Learned estimates of DFT results for possibly hypothetical materials (not calculations)

We ran ML-r2SCAN on BiOWSe₂ [P4/nmm] and found that its interband ε2 (0.75 eV) is 13.1. When Mg₂Sc₂ZnSe₂S₄ [P-1] is calculated with ML-r2SCAN, the magnetic moment is 0.000 μB/atom. When Ir₂TeS₂ [P2₁/m] is calculated with ML-r2SCAN, the reflectance (450 nm) is 43.9 %. When Ac3Zn6InGa2Sn9 [P-3m1] is calculated with ML-r2SCAN, the resistivity times mean free path along worst axis is 108 ×10⁻¹⁶ Ω m².